Predictions of a model fitted to DFT (not first-principles results):

When tetragonal NbAs (101) on top of cubic CaTe (100) is calculated with ML-r²SCAN+rVV10 (remark: this method failed a lab check), the interfacial work of separation is 0.9 J/m².
We ran ML-r²SCAN+rVV10 on P6422 TaSi2(10-11) on R-3m B6P(10-11) (remark: this method failed a lab check) and found that its interfacial work of separation is 3.2 J/m².
We ran ML-r²SCAN+rVV10 on hexagonal TaS2 (0001) on top of orthorhombic WP2 (010) (remark: this method failed a lab check) and found that its interfacial work of separation is 0.5 J/m².
When trigonal Co2AlSi2 (11-20) on top of hexagonal YGa2 (11-20) is calculated with ML-r²SCAN+rVV10 (remark: this method failed a lab check), the interfacial work of separation is 2.7 J/m².